Properties predicted by machine learning for possibly hypothetical materials (not first-principles results):

Within ML-r2SCAN+rVV10, the interface between Pb(001) and Li₂SiO₃(100) (remark: this method failed a lab check) is found to have a work of separation of 0.27 J/m².
Within ML-r²SCAN, a (10-10)-oriented surface of Pb₂RuI₆ (P-31m, no. 162) is found to have an ionization potential of 5.37 eV.